{"formula": "MnBi3Ba4O12", "sg": "Im-3m, No. 229", "xc": "ML-r2SCAN", "plasma frequency ω_p [eV]": 2.0}
{"formula": "Ag2Au2Sn", "sg": "C2/c", "case": "(010) surface", "xc": "ML-r2SCAN", "surface energy [J/m^2]": 0.7}